Machine-learning estimates, not calculations

| compound | space group | system | theory | remark | result |
|---|---|---|---|---|---|
| wurtzite gallium(III) nitride | - | vacancy-copper pair (V_N–Cu_i) | ML-estimated DFT-HSE06 | - | complex binding energy for neutral pair from neutral constituents (positive = bound) 2.31 eV |
| HfSiO4 | I41/amd | Mo on Si's site next to Sb on Hf's site | ML-DFT-HSE06 | shallow levels aren't counted | (2+/+) level relative to the valence band maximum 3.21 eV |
| α-Al2O3 | R-3c | Be on Al's site next to Hf on Al's site | surrogate DFT-HSE06 | - | complex binding energy for Be_Al[-] + Hf_Al[0] → (Be_Al–Hf_Al)[-] (positive = bound) 0.4 eV |
| wurtzite AlN | P63mc | Mn on Al's site next to a vacancy of N | surrogate DFT-HSE06 | shallow levels aren't counted | (0/-) level relative to the valence band maximum 4.34 eV |
| α-quartz silicon dioxide | P3_221, no. 154 | diffusion of interstitial antimony, q=+1 | estimated DFT-r2SCAN | - | migration barrier 0.6 eV |
| beta-Ga2O3 | C2/m | Si on O's site next to interstitial Na | ML-DFT-HSE06 | - | complex binding energy for Si_O[4+] + Na_i[+] → (Si_O–Na_i)[5+] (positive = bound) -1.25 eV |
| monoclinic hafnium dioxide | P2_1/c, no. 14 | complex formed by a tungsten atom occupying a hafnium lattice site and interstitial vanadium | ML-DFT-HSE06 | shallow levels aren't counted | (2+/+) level's depth below the conduction band minimum 2.44 eV |
| zinc-blende boron nitride | F-43m, no. 216 | diffusion of interstitial palladium, q=+1 | ML-predicted DFT-r2SCAN | - | migration barrier 0.99 eV |
| diamond cubic silicon | Fd-3m, no. 227 | bromine-fluorine pair (Br_Si–F_i) | surrogate DFT-HSE06 | - | complex binding energy for Br_Si[+] + F_i[-] → (Br_Si–F_i)[0] (positive = bound) 1.49 eV |
| InGaZnO4 (IGZO) | P2/m, no. 10 | nitrogen-yttrium pair (N_O–Y_In), an ordered alloy | surrogate DFT-HSE06 | - | complex binding energy for Fermi level at the conduction band minimum (positive = bound) -0.15 eV |
| wurtzite zinc(II) oxide | P6_3mc, no. 186 | molybdenum–vacancy pair moving on the zinc sublattice, q=-2 | ML-estimated DFT-r2SCAN | - | migration barrier 1.43 eV |
| ZrO2 | P42/nmc | Ge migration by the vacancy mechanism, tetragonal, on Zr's site, paired with a vacancy of Zr, charge -4 | ML-estimated DFT-HSE06 | - | migration barrier 2.92 eV |